{"compound": "As1 Cr1 Pt1 Si1", "space_group": "P422, no. 89", "method": "ML-DFT (r2SCAN)", "elastic shear modulus [GPa]": 57}
{"compound": "Nb1 Ni8 Zr3", "space_group": "P4̄3m, no. 215", "method": "ML-DFT (r2SCAN)", "elastic shear modulus [GPa]": 78}
{"compound": "As1 S1 Y1", "space_group": "Pnma, no. 62", "method": "ML-r²SCAN+D4", "elastic shear modulus [GPa]": 59}
{"compound": "CaLaAlO4", "space_group": "P212121", "method": "ML-DFT (r2SCAN)", "elastic shear modulus [GPa]": 64}
{"compound": "W7C8", "space_group": "P2/m", "method": "ML-DFT (r2SCAN)", "elastic shear modulus [GPa]": 249}
{"compound": "Ga1 Ir5 Zr1", "space_group": "P4/mmm, no. 123", "method": "ML-DFT (r2SCAN)", "elastic shear modulus [GPa]": 122}
{"compound": "Cu2 Sb1 Se3", "space_group": "C2/m, no. 12", "method": "ML-r²SCAN+rVV10", "elastic shear modulus [GPa]": 16.0}
{"compound": "Nb3ScC4", "space_group": "Pm-3m", "method": "ML-DFT-PBEsol", "elastic shear modulus [GPa]": 205}
{"compound": "Au1 Ir1 Ti6", "space_group": "Pm3̄, no. 200", "method": "ML-DFT (r2SCAN)", "elastic shear modulus [GPa]": 60}
{"compound": "As2 O8 Ra3", "space_group": "P3̄, no. 147", "method": "ML-DFT (r2SCAN)", "elastic shear modulus [GPa]": 23.8}
{"compound": "Ba1 Co1 Mo1 P2", "space_group": "R3m, no. 160", "method": "ML-DFT (r2SCAN)", "elastic shear modulus [GPa]": 44.5}
{"compound": "C3 Hf3 N1 Nb1", "space_group": "Pm3̄m, no. 221", "method": "ML-DFT (r2SCAN)", "elastic shear modulus [GPa]": 208}
{"compound": "Ge7 Sc6 Ta2", "space_group": "P4₃32, no. 212", "method": "ML-DFT (r2SCAN)", "elastic shear modulus [GPa]": 67}
{"compound": "Cs1 Sc3 Te4", "space_group": "P6₃/mmc, no. 194", "method": "ML-DFT (r2SCAN)", "elastic shear modulus [GPa]": 22.9}
{"compound": "ZnVO(PO4)", "space_group": "C2/c", "method": "ML-r²SCAN+U", "elastic shear modulus [GPa]": 60}
{"compound": "Mg2 Ni3 Pd1 Tb4", "space_group": "R3m, no. 160", "method": "ML-DFT (r2SCAN)", "elastic shear modulus [GPa]": 23.4}
{"compound": "Be2 Na1 Ni3", "space_group": "P4/mmm, no. 123", "method": "ML-DFT (r2SCAN)", "elastic shear modulus [GPa]": 50}
{"compound": "Ba1 Mg2 N2", "space_group": "I4/mmm, no. 139", "method": "ML-DFT (r2SCAN)", "elastic shear modulus [GPa]": 47.3}
{"compound": "Zr4CO2Br2", "space_group": "P-3m1", "method": "ML-r²SCAN+D4", "elastic shear modulus [GPa]": 37.0}
{"compound": "Ho1 Nb2 Rh2", "space_group": "I4/mmm, no. 139", "method": "ML-DFT (r2SCAN)", "elastic shear modulus [GPa]": 46.7}
{"compound": "Sc10SnAu3", "space_group": "R32", "method": "ML-DFT (r2SCAN)", "elastic shear modulus [GPa]": 35.3}
{"compound": "La4Y2Co3As2P", "space_group": "Fm-3m", "method": "ML-DFT (r2SCAN)", "elastic shear modulus [GPa]": 37.6}
{"compound": "Ga5 Pt1 Rh4", "space_group": "P4/mmm, no. 123", "method": "ML-DFT (r2SCAN)", "elastic shear modulus [GPa]": 56}
{"compound": "Ag9 Al2 Mg1", "space_group": "P4/mmm, no. 123", "method": "ML-DFT (r2SCAN)", "elastic shear modulus [GPa]": 27.2}